Surrogate-model predictions

[ML-predicted r2SCAN+rVV10] cubic PbS(110) covered by orthorhombic Pt3Ge2(100) (remark: this method failed a lab check: work of separation): work of separation = 1.6 J/m²
[ML-predicted r2SCAN+rVV10] hexagonal TaS2(0001) covered by cubic BaMoO3(111): work of separation = 2.87 J/m²
[ML-predicted r2SCAN+rVV10] orthorhombic InVO4(011) covered by α-Ta(110) (remark: this method failed a lab check: work of separation): work of separation = 2.87 J/m²
[ML-predicted r2SCAN+rVV10] hexagonal Ru(10-10) covered by cubic ZrMo2(110): work of separation = 5.26 J/m²
[ML-predicted r2SCAN+rVV10] cubic HoTl(100) covered by trigonal Ta2C(0001): work of separation = 3.43 J/m²
[ML-predicted r2SCAN+rVV10] Pm-3m HoTl(111) on P63mc GaN(10-10) (remark: this method failed a lab check: work of separation): work of separation = 2.23 J/m²
[ML-predicted r2SCAN+rVV10] orthorhombic YGe3(001) covered by bcc Nb(110): work of separation = 3.04 J/m²
[ML-predicted r2SCAN+rVV10] rhombohedral NiCl2(0001) covered by SiC(110) [F-43m]: work of separation = 0.37 J/m²
[ML-predicted r2SCAN+rVV10] tetragonal Ga2Te5(100) covered by hexagonal Nd2O3(0001): work of separation = 0.42 J/m²
[ML-predicted r2SCAN+rVV10] cubic CoSi2(110) covered by tetragonal ZrS(001): work of separation = 1.89 J/m²
[ML-predicted r2SCAN+rVV10] orthorhombic LaScO3(100) covered by perovskite CaSnO3(001): work of separation = 2.99 J/m²
[ML-predicted r2SCAN+rVV10] fcc Cu(110) covered by hexagonal Nb5N6(10-12): work of separation = 2.5 J/m²
[ML-predicted r2SCAN+rVV10] tetragonal Ba2OTe(001) covered by InSe(0001) [P-6m2]: work of separation = 0.31 J/m²
[ML-predicted r2SCAN+rVV10] orthorhombic Co2Si(100) covered by cubic VH2(111): work of separation = 3.51 J/m²
[ML-predicted r2SCAN+rVV10] I-4 Ti3Ge(110) on R-3m PtCoO2(0001): work of separation = 6.41 J/m²
[ML-predicted r2SCAN+rVV10] P63/mmc Pt2B(0001) on P-3m1 Ba5Nb4O15(0001) (remark: this method failed a lab check: work of separation): work of separation = 0.75 J/m²
[ML-predicted r2SCAN+rVV10] cubic PrN(100) covered by cubic YIr2(100) (remark: this method failed a lab check: work of separation): work of separation = 2.62 J/m²
[ML-predicted r2SCAN+rVV10] hexagonal AlB2(0001) covered by cubic RuAl(111): work of separation = 5.13 J/m²
[ML-predicted r2SCAN+rVV10] orthorhombic LaRh(010) covered by monoclinic CoGe(001): work of separation = 2.69 J/m²
[ML-predicted r2SCAN+rVV10] α-MoB(001) covered by orthorhombic PtGe(001): work of separation = 2.63 J/m²
[ML-predicted r2SCAN+rVV10] orthorhombic Ag2GeS3(100) covered by B2 VTc(111) (remark: this method failed a lab check: work of separation): work of separation = 2.54 J/m²
[ML-predicted r2SCAN+rVV10] P-3m1 Ag2F(10-10) on I4/m Ga2Te5(121) (remark: this method failed a lab check: work of separation): work of separation = 0.99 J/m²
[ML-predicted r2SCAN+rVV10] orthorhombic OsP2(010) covered by monoclinic MnPS3(001): work of separation = 0.38 J/m²
[ML-predicted r2SCAN+rVV10] cubic AlSb(110) covered by monoclinic Cu2GeS3(010): work of separation = 0.76 J/m²